Wherever a method is named below, the value is a machine-learned estimate of what it would give, not a calculation or measurement. Some random noise has been added.

Property: segregation energy per atom (most stable interface position minus a position inside the semiconductor); system: Al at a site normally held by Si at the SiGe(110) face beneath a layer of ZrSi2 (remark: an idealized interface); surrogate r2SCAN value: about -0.89 eV.
For an interface between ScGe (CrB type) and Si(110) containing N occupying one Si site (remark: an idealized interface), the surrogate r2SCAN dopant segregation energy (best interface site relative to the semiconductor interior, negative if the interface is preferred) is -4.16 eV.
For W5Si3 on Si(111) with an interstitial C atom at the interface (remark: an idealized interface), the segregation energy (best interface site versus semiconductor bulk, negative values favour pile-up) at the surrogate r2SCAN level of theory is -2.18 eV.
For a single B interstitial at the interface that Si(111) forms with W5Si3 (remark: an idealized interface), the surrogate r2SCAN best-site segregation energy (interface minus semiconductor interior) is -3.4 eV.
With surrogate r2SCAN, the segregation energy for the Sc interstitial in the interfacial region of YCu5/Si(001) (remark: an idealized interface) is about -2.65 eV.
For the solute segregation energy (energy with the dopant at its preferred interface site less that with it in the semiconductor) for one C atom in an interstitial position where Pd2Si (Fe2P type) meets SiGe(110) (remark: an idealized interface), the surrogate r2SCAN value is -2.3 eV.
For the Sc (hcp)/Si(001) heterointerface hosting an extra Mn atom between lattice sites (remark: an idealized interface), the best-site segregation energy (interface minus semiconductor interior) expected from surrogate r2SCAN is about -2.3 eV.
The dopant segregation energy for the Zr interstitial at the junction of MoAl5 (relaxed from COD 1522874) and Ge(111) (remark: an idealized interface), according to surrogate r2SCAN, is -2.73 eV.
Entry for the Be_Ge substitutional defect at the plane of contact between Ca5Ge3 and Ge(001) (remark: an idealized interface): surrogate r2SCAN segregation energy (dopant energy at the best interface site minus that inside the semiconductor) = -0.6 eV.
When substitutional Te on the Si site at the interface between Zr2Cu (relaxed from COD 1524981) and Si(001) (remark: an idealized interface) is treated with surrogate r2SCAN, the interfacial segregation energy (energy at the preferred interface site, taking the semiconductor interior as zero) is about -3.14 eV.
For the dopant segregation energy (best interface site relative to the semiconductor interior, negative if the interface is preferred) of Al on Ge(111) with a single F interstitial at the interface (remark: an idealized interface), surrogate r2SCAN yields -1.8 eV.
Note on an extra Ta atom between lattice sites at the SiGe(001) face beneath a layer of Sr (fcc) (remark: an idealized interface): bulk-to-interface transfer energy (dopant energy at the best interface site minus that in the semiconductor) with surrogate r2SCAN is -2.1 eV.
For the Au_i defect located at the SiGe(110)/K boundary (remark: an idealized interface), the segregation energy expected from surrogate r2SCAN is -3.0 eV.
Surrogate r2SCAN predicts the segregation energy (final minus initial energy as the dopant leaves the semiconductor interior for the best interface site) for an interstitial vanadium atom at the boundary between Ge(110) and a film of Ca2In (remark: an idealized interface) to be -1.4 eV.
For a system consisting of a single Zn atom replacing Si at the interface of amorphous Ga2O3 on Si3Ge(001) (remark: an idealized interface; a learned potential made the glass), the surrogate r2SCAN bulk-to-interface transfer energy (dopant energy at the best interface site minus that in the semiconductor) is about -1.1 eV.
The predicted energy of segregation (dopant at the optimal interface site minus dopant in the semiconductor) for the NiSi (MnP type)/Ge(110) interface with the Te-on-Ge substitution (remark: an idealized interface), using surrogate r2SCAN, is -2.5 eV.
The short answer is that the surrogate r2SCAN interface segregation energy (referenced to the dopant inside the semiconductor, negative if the best interface site attracts it) for Se at a site normally held by Ge located at the Ge(110)/CaSi boundary (remark: an idealized interface) is -2.2 eV.
